Approximate values: calculated results with some random noise added.

The approximate HSE06 data give the binding energy Eb for neutral pair from neutral constituents (positive = bound) for a substitutional N impurity complexed with a substitutional Mg impurity (NC–MgC) in diamond (carbon) as 5.5 eV.
In this work, the (0/-) charge transition level above the VBM for an O-site vacancy complexed with a Sc atom occupying a Zr lattice site (VO–ScZr) in monoclinic zirconium(IV) oxide at the approximate PBE0 level is about 4.69 eV.
The value we adopt for the approximate HSE06 segregation energy from bulk Si0.5Ge0.5 of Al in place of Ge or Si at the interface of Si0.5Ge0.5 on Si(001) (1.69×10¹⁴ per cm²) (remark: the alloy is an ordered stand-in) is about 0.06 eV.
Approximate HSE06 predicts the highest transition state energy for dopant hopping for vacancy-mediated S diffusion on the As sublattice in ordered zinc-blende In0.5Ga0.5As (charge state +2) (remark: The search reached its limit of time before it had tried every likely hop, so a lower path is likelier than usual; The guest and the vacancy have formal charges of one sign, so they may repel, and be kept together only by the definition) to be 1.99 eV.
The (+/-) charge transition level above the VBM that approximate HSE06 assigns to a Ga atom occupying a Sn lattice site complexed with an Al atom occupying a Sn lattice site (GaSn–AlSn) in rutile tin(IV) oxide (P42/mnm) (remark: the host may rearrange around Al_Sn–Ga_Sn(+1); a lower state of Al_Sn–Ga_Sn(+1) may be missing) is 0.82 eV.
For Y on Ti's site in anatase TiO2 (I41/amd) (remark: the host may rearrange around Y_Ti(+1)), the approximate r²SCAN (+/0) charge transition level above the VBM is 0.43 eV.
Note on vacancy-mediated Zr diffusion on the Ti sublattice in hcp titanium: activation energy of the diffusion coefficient with approximate r²SCAN is about 3.09 eV.
For a system consisting of interstitial H complexed with a Si atom occupying a Sb lattice site (H_{i}–Si_{Sb}) in zinc-blende gallium(III) antimonide, the approximate HSE06 binding energy Eb for neutral pair from neutral constituents (positive = bound) is 1.74 eV.
Within approximate HSE06+SOC, the Ev(CdS0.875Se0.125) - Ev(MgSe) for the interface of CdSe0.125S0.875 with MgSe on a (001) InP substrate comes to about 0.30 eV.
Turning to a Ga-site vacancy complexed with a S atom occupying an O lattice site (VGa–SO) in β-gallium sesquioxide (remark: S_O–v_Ga(+3) can rearrange into a lower defect; S_O–v_Ga can rearrange into a lower defect), the approximate r²SCAN metastable (3+/2+) charge transition level above the VBM amounts to about 2.08 eV.
